Values estimated by a neural network for real and hypothetical materials (not simulated directly).

NiMnZn3 in C2/c, monoclinic; ML-r²SCAN; interband imaginary permittivity ε″ at 2 eV 20.3